# Properties predicted by machine learning for real and hypothetical materials (not calculations)

ML-DFT-r2SCAN run on film of AlBe on a-Al2O3 (remark: a learned potential made the glass; this method failed a lab check) finished: effective workfunction Φ_eff = 3.61 eV
ML-DFT-r2SCAN run on Be2Ge5O12 (I222) finished: ε∞ = 2.98
ML-DFT-HSE06 run on BiO(NO3) (bismuthyl nitrate) (Pcca) finished: static dielectric constant κ = 31.2
ML-DFT-r2SCAN run on Fe5As3Au (P63/mcm), (10-10) surface finished: electron work function = 4.68 eV
ML-r2SCAN+rVV10 run on C14H12N2O3 (Cc) finished: effective mass of electrons = 7.5 m_e
ML-r2SCAN+rVV10 run on CsMn(IO3)4 (P63) finished: predicted electronic band gap = 1.24 eV
ML-DFT-r2SCAN run on K7Y7Si11Bi2O39 (Pnma) finished: electronic part of the relative permittivity at the r²SCAN level = 2.95
ML-HSE06 + spin-orbit coupling run on Al0.1875Ga0.8125As/Al0.375Ga0.625As heterojunction, coherently strained to (001)-oriented GaAs (remark: this method failed a lab check) finished: conduction-band offset (Al0.375Ga0.625As minus Al0.1875Ga0.8125As) = 0.18 eV
an ML model of the study of a defect (r2SCAN, against HSE06's band edges) run on SiC (silicon carbide) (P63mc), niobium on the silicon site (remark: further charges may be stable) finished: ΔHf of the defect at EF = E_VBM + Eg/2 in its most favorable growth limit = 3.47 eV
ML-r2SCAN with HSE06's shift run on melt-quenched amorphous Te–La–Bi–Pb–O (17 at.% Te, 8 at.% La, 6.4 at.% Bi, 6.4 at.% Pb and 62.1 at.% O) (remark: a learned potential made the glass; this method failed a lab check) finished: predicted Tauc band gap = 3.50 eV
ML-DFT-r2SCAN run on Cs2YScSe4 (P21/c) finished: r2SCAN-BTE orientationally averaged lattice thermal conductivity at room temperature in the isotopically pure limit = 1.07 W m-1 K-1
ML-r2SCAN+rVV10 run on double-layer SnZrPH3O3 (remark: this method failed a lab check) finished: work of separation W_sep = 0.340 J/m²
ML-r2SCAN+rVV10 with HSE06 band edges run on I-42d CuAlSe2(110) on R-3m Ba3As2O8(0001) finished: valence-band offset (CuAlSe2 minus Ba3As2O8) = 0.72 eV
ML-r2SCAN+rVV10 run on P63/mmc MoTe2(0001) on I41/amd ScPO4(110), fit 2 (remark: this method failed a lab check) finished: W_sep = 0.25 J/m²
ML-DFT-PBEsol run on Ti24IrO47 (P1), neutral oxygen vacancy, in the oxygen-rich limit finished: defect formation enthalpy ΔHf = 3.02 eV
ML-DFT-r2SCAN run on Ba3Sc2O6 (I4/mmm), neutral Ba vacancy, Ba-rich finished: defect formation enthalpy ΔHf = 7.83 eV
ML-DFT-r2SCAN run on Y2Al3Si3As4C3 (P2/m) finished: ρ(300 K) = 33.1 μΩ·cm
ML-r2SCAN+rVV10 run on melt-quenched amorphous GeAsSbSe (atomic ratio Ge:As:Sb:Se = 8:8:7:77) (remark: a learned potential made the glass) finished: formation energy relative to the pure elements = -0.05 eV atom⁻¹
ML-r2SCAN+rVV10 run on Li3GaO3 (R-3) finished: bulk modulus = 116 GPa
ML-DFT-r2SCAN run on TlCrSiO4 (P31c) finished: predicted electronic band gap = 2.91 eV
ML-r2SCAN with HSE06 band edges run on ZrZnAs2 (I-42d), zinc vacancy, Δμ at the growth limit of lowest defect ΔHf (remark: further charges may be stable) finished: defect formation energy with EF halfway between the VBM and CBM = 1.41 eV
ML-DFT-r2SCAN run on TiPdAgCu (C2/m) finished: bulk modulus = 149 GPa
ML-DFT-HSE06 run on CaSrO3 (Pnma) finished: ε∞ = 3.15
ML-DFT-HSE06 run on P16O41 (P1) finished: predicted electronic band gap = 6.83 eV